{"formula": "Li₂CO₃ (001)–Ag (001) interface", "xc": "ML-r2SCAN+rVV10 with HSE06 band edges", "barrier height ΦBn [eV]": 3.55}
{"formula": "MoO₂ (−101)–Cd (0001) interface", "xc": "ML-r2SCAN+rVV10", "remark": "this method failed a lab check", "interfacial cleavage energy [J m⁻²]": 0.61}
{"formula": "GaAs₀.₆₂₅Sb₀.₃₇₅/Al₀.₃₇₅Ga₀.₆₂₅As₀.₁₈₇₅P₀.₈₁₂₅ grown on InP(001)", "xc": "ML-HSE06 + SOC", "remark": "this method failed a lab check", "Ev(GaAs₀.₆₂₅Sb₀.₃₇₅) - Ev(Al₀.₃₇₅Ga₀.₆₂₅As₀.₁₈₇₅P₀.₈₁₂₅) [eV]": 0.55}
{"formula": "ErTl₂(201) slab", "sg": "Cmmm, No. 65", "xc": "ML-r2SCAN+rVV10", "specific surface energy [J m⁻²]": 0.94}
{"formula": "Sr₆RhGa₂", "sg": "P-62m, No. 189", "case": "neutral point defect V_Sr, Sr-rich chemical potentials", "xc": "ML-r²SCAN", "energy of formation [eV]": 1.12}
{"formula": "ScPtAl₄", "sg": "Cmcm, No. 63", "xc": "ML-PBEsol + SOC", "resistivity ρ at 300 K [μΩ-cm]": 23.0}
{"formula": "Ta₂C (01−11)–Re (0001) interface", "xc": "ML-r2SCAN+rVV10", "remark": "this method failed a lab check", "interfacial cleavage energy [J m⁻²]": 4.70}
{"formula": "La₃GaO₆(111) slab", "sg": "Ia-3, No. 206", "xc": "ML-r²SCAN", "specific surface energy [J m⁻²]": 0.55}
{"formula": "Cs₆Rb₂NaPa₃Se₁₂", "sg": "P2/m, No. 10", "case": "temperature: 300 K", "xc": "ML-r²SCAN", "κL (isotopically pure) [W/(m·K)]": 0.56}
{"formula": "BaHg₂S₂(001) slab", "sg": "Pnma, No. 62", "xc": "ML-r²SCAN", "specific surface energy [J m⁻²]": 0.38}
{"formula": "amorphous Ca–Te–O (24.5 at.% Ca, 17 at.% Te and 58.5 at.% O)", "xc": "ML-r2SCAN with HSE06's shift", "remark": "a learned potential made the glass; this method failed a lab check", "estimated optical band gap (Tauc) [eV]": 3.86}
{"formula": "Ag2Al2TeSe3", "sg": "C2", "case": "(100) surface", "xc": "ML-r²SCAN", "specific surface energy [J m⁻²]": 0.45}
{"formula": "NbCr2 on diamond(111)", "xc": "ML-r2SCAN with HSE06 band edges", "remark": "this method failed a lab check", "barrier height ΦBn [eV]": 4.01}
{"formula": "K0.5Ag0.5TaO3/NaSbO3 on GdScO3(001)", "xc": "an ML model of a dielectric-dependent hybrid + SOC", "remark": "this method failed a lab check", "Ev(K₀.₅Ag₀.₅TaO₃) - Ev(NaSbO₃) [eV]": 0.80}
{"formula": "amorphous SiO₂/HfO₂ gate stack with 75% La–25% B oxide dipole layer", "xc": "ML-r²SCAN", "remark": "a learned potential made the glass; this method failed a lab check; the HfO2 is largely crystalline", "ΔVth [V]": -0.548}
{"formula": "Sr₈Mn₃N₈(11-1) slab", "sg": "C2/m, No. 12", "xc": "ML-r²SCAN", "work function Φ [eV]": 2.33}
{"formula": "amorphous Co81B13Si6", "xc": "ML-r²SCAN", "remark": "a learned potential made the glass", "dens. [g/cm3]": 8.29}
{"formula": "amorphous Sr52Hf48 oxide", "xc": "ML-r2SCAN+rVV10", "remark": "a learned potential made the glass", "elastic modulus [GPa]": 82}
{"formula": "GdTaO₄(001) slab", "sg": "Pbcn, No. 60", "case": "from the bulk band edges", "xc": "ML-HSE06", "ionization potential (IP) [eV]": 8.54}
{"formula": "P63/mmc Hf(10-10) on P-4m2 InGaSb2(001) [zincblende (100)]", "xc": "ML-r2SCAN+rVV10 with HSE06 band edges", "remark": "this method failed a lab check", "barrier height ΦBn [eV]": 0.08}
{"formula": "amorphous NbSnGe (atomic ratio Nb:Sn:Ge = 56:10:34)", "xc": "ML-r2SCAN with HSE06's shift", "remark": "a learned potential made the glass; this method failed a lab check", "estimated optical band gap (Tauc) [eV]": 2.51}
{"formula": "In₀.₆₈₇₅Al₀.₃₁₂₅As₀.₈₇₅P₀.₁₂₅/In₀.₄₃₇₅Ga₀.₅₆₂₅As₀.₈₁₂₅P₀.₁₈₇₅ grown on In₀.₅Al₀.₅As(001)", "xc": "ML-HSE06 + SOC", "remark": "this method failed a lab check", "Ec(In₀.₄₃₇₅Ga₀.₅₆₂₅As₀.₈₁₂₅P₀.₁₈₇₅) - Ec(In₀.₆₈₇₅Al₀.₃₁₂₅As₀.₈₇₅P₀.₁₂₅) [eV]": -0.20}
{"formula": "Ta₂Ni (101) [I4/mcm]/LaAlO₃ (110) [Pm-3m] contact", "xc": "ML-r2SCAN+rVV10 with HSE06 band edges", "remark": "this method failed a lab check", "barrier height ΦBn [eV]": 0.67}
{"formula": "amorphous Mg–Sn–In–W–O (11.4 at.% Mg, 9.5 at.% Sn, 9.5 at.% In, 6.2 at.% W and 63.4 at.% O)", "xc": "ML-r2SCAN+rVV10", "remark": "a learned potential made the glass", "elastic modulus [GPa]": 104}